Estimated by a model fitted to DFT

crystal, theory, remark, work of separation per unit area [J/m^2]
YB4(110) (P4/mbm)/SnSe2(0001) (P-3m1), ML-r2SCAN+rVV10, this method failed a lab check: work of separation, 2.71